Machine-learning estimates, not calculations

ML-estimated r2SCAN+rVV10 predicts that the trigonal SrMg2N2(10-11)/cubic Ge(111) interface has a work per unit area to separate the interface into two free surfaces of 1.09 J/m2. ML-estimated r2SCAN+rVV10 gives the cementite-type Cr3C(001)/cubic YZn(100) interface a work per unit area to separate the interface into two free surfaces of 3.53 J/m2. ML-estimated r2SCAN+rVV10 predicts that the cubic LaNi2(111)/rhombohedral YOF(0001) interface (remark: this method failed a lab check: work of separation) has a work per unit area to separate the interface into two free surfaces of 0.63 J/m2. ML-estimated r2SCAN+rVV10 gives the tetragonal NbAs(001)/cubic LuPd(110) interface a work per unit area to separate the interface into two free surfaces of 3.09 J/m2.